Estimates for ideal, clean interfaces

Within ML-predicted r2SCAN+rVV10, a tetragonal W2B(211)/orthorhombic AgCuS(010) junction (remark: this method failed a lab check: work of separation) is found to have a work of separation of 2.99 J/m². Within ML-predicted r2SCAN+rVV10, a cubic Ir(111)/rhombohedral ZnPdF6(01-12) junction (remark: this method failed a lab check: work of separation) is found to have a work of separation of 1.28 J/m². Within ML-predicted r2SCAN+rVV10, a cubic Co2MnSi(111)/tetragonal Ti2N(111) junction is found to have a work of separation of 4.28 J/m². a 3C-Ag(100)/cubic Mo3Si(111) junction was studied in ML-predicted r2SCAN+rVV10, where its work of separation equals 2.59 J/m². a face-centered cubic Al(100)/tetragonal CuAlS2(110) junction was studied in ML-predicted r2SCAN+rVV10 (remark: this method failed a lab check: work of separation), where its work of separation equals 0.74 J/m². a hexagonal TiB2(10-11)/TiSi2(010) [Fddd] junction was studied in ML-predicted r2SCAN+rVV10, where its work of separation equals 3.02 J/m². Fm-3m Co2MnSi(110) on P3121 GeO2(10-10) was studied in ML-predicted r2SCAN+rVV10 (remark: this method failed a lab check: work of separation), where its work of separation equals 2.22 J/m². Within ML-predicted r2SCAN+rVV10, Os(0001) in contact with YPO4(100) (remark: this method failed a lab check: a work of adhesion's change between two substrates) is found to have a work of separation of 0.85 J/m².